At the ML-DFT-r2SCAN level, Y6Hf4MgSc3Al18 [P1, no. 1] shows a G of 61 GPa.

At the ML-r2SCAN on a learned potential's paths level, O vacancy diffusion in Zr8ON2 [C2/m, no. 12] (path: the easiest) shows a barrier height for migration of 2.45 eV.

At the ML-DFT-r2SCAN level, Ba2AgSi [Fm-3m] shows a bulk modulus B of 31.6 GPa.

According to ML-DFT-r2SCAN, CaAg2O2 [I41/amd, no. 141] has a static εr of 20.6.

At the ML-DFT-r2SCAN level, the (111) surface of La2Mg4CuAg [Amm2, no. 38] shows an electron work function of 3.23 eV.

According to ML-DFT-r2SCAN, Nb2NiBiMo3Se9 [Cmmm, no. 65] has an E_form of -0.68 eV atom⁻¹.

According to ML-r2SCAN+rVV10, Ba2MgP2 [Cmc21, no. 36] has a predicted Eg of 1.20 eV.

According to ML-DFT-HSE06, the Al self-interstitial in Sc4Al2O9 [P63/mmc, no. 194] (remark: further charges may be stable) has a (1+/0) defect level above the top of the valence band of 5.11 eV.

At the ML-DFT-r2SCAN level, Ti3Tl/a-ZrO2 (remark: a learned potential made the glass; this method failed a lab check) shows an EWF of 3.79 eV.

At the ML model of a dielectric-dependent hybrid+SOC level, the YScO3/BaTi0.75Hf0.25O3 heterojunction, strained to BaSn0.75Ge0.25O3 (001) (remark: this method failed a lab check) shows a conduction band discontinuity ΔEc (positive if higher in BaHf0.25Ti0.75O3) of -2.93 eV.

According to ML-DFT-r2SCAN, SrAgAu2Ga2 [P-3m1, no. 164] has a G of 28.5 GPa.

At the ML model of a dielectric-dependent hybrid+SOC level, the Bi0.5Y0.5InO3/SrSn0.5Zr0.5O3 heterojunction, strained to PbHf0.5Sn0.5O3 (001) (remark: this method failed a lab check) shows a valence band discontinuity ΔEv (positive if higher in Y0.5Bi0.5InO3) of 1.34 eV.